ML estimates

Task: estimate the ML-r2SCAN result for TiRuC (P-62m).
Answer: α$_{V}$/3 at 300 K 6.8 ×10⁻⁶ K⁻¹